Surrogate-model predictions (not calculations):

ML-r2SCAN+rVV10 run on Cmcm Fe3Al2Si4(010) on F-43m ZnSe(110) (remark: this method failed a lab check) finished: work of separation W_sep = 1.43 J m-2
ML-r2SCAN+rVV10 run on Nb2Se(001) (C2/m)/MoSe2(0001) (P6_3/mmc), lattice match 2 (remark: this method failed a lab check) finished: work of separation W_sep = 0.53 J m-2
ML-r2SCAN+rVV10 run on Cu(110) (Fm-3m)/AlGaN2(100) (Pmc2_1) [wurtzite (11-20)] (remark: this method failed a lab check) finished: work of separation W_sep = 1.96 J m-2
ML-r2SCAN+rVV10 run on Ba3P2O8(0001) (R-3m)/PbS(110) (Fm-3m) (remark: this method failed a lab check) finished: work of separation W_sep = 0.39 J m-2
ML-r2SCAN+rVV10 run on LiBr(100) (Fm-3m)/PdS2(001) (Pbca) (remark: this method failed a lab check) finished: work of separation W_sep = 0.32 J m-2
ML-r2SCAN+rVV10 run on YB12(111) (Fm-3m)/PtS2(0001) (P-3m1) (remark: this method failed a lab check) finished: work of separation W_sep = 1.12 J m-2
ML-r2SCAN+rVV10 run on Au(111) (Fm-3m)/Sb(01-15) (R-3m), lattice match 2 (remark: this method failed a lab check) finished: work of separation W_sep = 1.22 J m-2
ML-r2SCAN+rVV10 run on TiO2(112) (I4_1/amd)/RbLuSe2(0001) (R-3m) (remark: this method failed a lab check) finished: work of separation W_sep = 0.43 J m-2
ML-r2SCAN+rVV10 run on Ta2Si(112) (I4/mcm)/TiW(111) (Fd-3m) [bcc (111)] (remark: this method failed a lab check) finished: work of separation W_sep = 5.38 J m-2
ML-r2SCAN+rVV10 run on Ba2BiSbO6(11-20) (R-3)/ZnGa2O4(100) (Fd-3m), lattice match 2 (remark: this method failed a lab check) finished: work of separation W_sep = 2.36 J m-2
ML-r2SCAN+rVV10 run on Fm-3m Rh(110) on Fm-3m HfN(100) (remark: this method failed a lab check) finished: work of separation W_sep = 4.15 J m-2
ML-r2SCAN+rVV10 run on LaYO3(100) (Pnma)/La3TaO7(001) (Cmcm) (remark: this method failed a lab check) finished: work of separation W_sep = 1.87 J m-2
ML-r2SCAN+rVV10 run on BaPd(010) (Cmcm)/PCoSb(110) (F-43m) (remark: this method failed a lab check) finished: work of separation W_sep = 1.43 J m-2
ML-r2SCAN+rVV10 run on FeSe2(010) (Pnnm)/AgH(100) (F-43m) (remark: this method failed a lab check) finished: work of separation W_sep = 1.13 J m-2
ML-r2SCAN+rVV10 run on I4/mmm WSi2(101) on Pm-3n V3Sb(100) (remark: this method failed a lab check) finished: work of separation W_sep = 3.66 J m-2
ML-r2SCAN+rVV10 run on P4mm BaTiO3(110) on Fm-3m Yb(111) (remark: this method failed a lab check) finished: work of separation W_sep = 2.31 J m-2
ML-r2SCAN+rVV10 run on Bi2TeO6(010) (Cmce)/W(110) (Im-3m) (remark: this method failed a lab check) finished: work of separation W_sep = 4.19 J m-2
ML-r2SCAN+rVV10 run on SrAl4O7(110) (C2/c)/SiO2(01-11) (P3_221) (remark: this method failed a lab check) finished: work of separation W_sep = 2.62 J m-2
ML-r2SCAN+rVV10 run on NaMgF3(010) (Pnma)/Ag(100) (Fm-3m) (remark: this method failed a lab check) finished: work of separation W_sep = 0.65 J m-2
ML-r2SCAN+rVV10 run on NbIr3(100) (Pm-3m)/Rb2S3(110) (Cmc2_1) (remark: this method failed a lab check) finished: work of separation W_sep = 2.16 J m-2
ML-r2SCAN+rVV10 run on GeSe(100) (Pnma)/Mg2Ge(110) (Fm-3m) (remark: this method failed a lab check) finished: work of separation W_sep = 0.67 J m-2
ML-r2SCAN+rVV10 run on R-3m KErTe2(10-14) on P2/c Lu2WO6(101) (remark: this method failed a lab check) finished: work of separation W_sep = 0.91 J m-2
ML-r2SCAN+rVV10 run on MnSe(100) (Fm-3m)/ZnTe(100) (F-43m) (remark: this method failed a lab check) finished: work of separation W_sep = 0.54 J m-2
ML-r2SCAN+rVV10 run on P21/c As2Se3(010) on Fd-3m Ge(100) (remark: this method failed a lab check) finished: work of separation W_sep = 0.76 J m-2